Machine-learning estimates, not calculations

## HfZrO4 in Pc, La_Hf substitutional defect next to Br at a site normally held by O, an ordered alloy
surrogate HSE06 results
fixed-charge binding energy (q = +2): 0.83 eV

## 3C-SiC, complex of an Au atom occupying a Si site and a H atom at an interstitial site
ML-predicted HSE06 results
remark: shallow levels aren't counted
charge transition level (+1/0) below the conduction band minimum: 2.14 eV